ML estimates for known or invented materials.

| Compound | Method | Remark | Estimated electronic band gap ignoring tail states [eV] |
|---|---|---|---|
| amorphous As₄₈Te₃₀Ge₁₃Se₉ | ML-DFT-HSE06 | a learned potential made the glass | 1.52 |